Estimates, from a fitted model

Each compound, then its ML-estimated elastic modulus E [GPa]
Gd5Si1.59Ge2.41: 106
Si₀.₃₂Al₀.₄₈Co₆.₃₂W₀.₈₈: 251
Cr₂GaMn: 179
CuGd₂S₄O₁₂: 63
ZrTe₀.₅O₁.₅: 109
hexagonal Ti₃Si₀.₃Ge₀.₇C₂ (P6₃/mmc): 317
MgB₁.₉₆S₀.₀₄: 269
YAgF4: 77
Zn₄CSn: 112
Ti₀.₈₇Zr₀.₁₃B₂: 556
Ti₀.₇Nb₀.₃C: 494
Bi₂Zn₃: 40.1
ErTlF₄: 61
Ba3Zr2Se7: 65
Ag₂Gd₄GeS₉: 82
La₀.₂₅Ho₀.₇₅NiAl: 102
CGe₄: 166
Cs₂ScPWO₈: 85
Cu₄V: 156
orthorhombic GaCo₂Sc₂ (Immm): 131
Ti₂SiC: 296
Ta₅SiB₂: 411
Y3V5: 64
Fe₃Al₆Nb₂: 233
Ti2SnSi: 164
cubic GdC₀.₁N₀.₉ (Fm3̄m): 226
CaSe₂: 66
triclinic VFe₀.₇Ga₀.₃MoO₇ (P1̄): 81
tetragonal Fe₂CaSm₂O₇ (I4/mmm): 191
Ta₀.₁₁V₀.₈₉C: 466
ruthenium tetraboride (RuB₄): 407
Er0.667Yb0.667Ce0.5936Y0.0734Si2O7 (C2/m): 177